{"compound": "manganese(II) aluminate (MnAl2O4)", "space_group": "R-3", "system": "(01-12) facet", "method": "an ML model of the study of adsorption in HSE06 (starting from r2SCAN's structures)", "E_ads of CO (HSE06) [eV]": -0.44}
{"compound": "magnesium carbonate (MgCO3)", "space_group": "Pnma", "system": "(102) facet", "method": "ML-r²SCAN", "surface energy σ [J m⁻²]": 0.63}
{"compound": "amorphous SiO2/HfO2 with a mixed-oxide dipole layer (50% Ge, 50% Y)", "method": "ML-r²SCAN", "remark": "a learned potential made the glass; this method failed a lab check; the HfO2 is largely crystalline", "change in threshold voltage [V]": -0.190}
{"compound": "Bi1 O9 P1 V2", "space_group": "Cm", "method": "ML-r2SCAN+rVV10", "K0 [GPa]": 59}
{"compound": "molybdenum containing dissolved lanthanum at 700 kelvin", "method": "ML-r²SCAN", "Gibbs free energy of grain boundary segregation [eV]": -2.15}
{"compound": "InAs0.75P0.25/In0.125Al0.875Sb on InP(001)", "method": "ML-HSE06 with spin–orbit coupling", "remark": "this method failed a lab check", "conduction band offset (second layer relative to the first layer) [eV]": 0.90}
{"compound": "LiBaPd11", "space_group": "C2/m", "method": "ML-r2SCAN+rVV10", "rigidity modulus [GPa]": 43.7}
{"compound": "bismuth(III) oxybromide (BiOBr)", "space_group": "P4/nmm", "method": "ML-r²SCAN", "r2SCAN-calculated ε_inf": 5.93}
{"compound": "O15 Rb2 Si4 Sr6", "space_group": "P2/c", "system": "substitutional Li on the Sr site", "method": "ML-HSE", "remark": "further charges may be stable", "acceptor ionization energy (0/-) [eV]": 0.76}
{"compound": "amorphous Al80Zr20 oxynitride with 8% N", "method": "ML-r2SCAN with HSE06's shift", "remark": "a learned potential made the glass; this method failed a lab check", "predicted E_Tauc [eV]": 4.86}
{"compound": "(100) Ga1 Sn2 Y1 surface", "space_group": "Cmcm", "method": "ML-r²SCAN", "vacuum work function [eV]": 4.03}
{"compound": "Y5 Zn24", "space_group": "I-43m", "system": "pair of Zn_Y and Y_Zn antisite defects, charge: 0", "method": "ML-r²SCAN", "swap energy ΔE_swap for two nearby atoms [eV]": 2.19}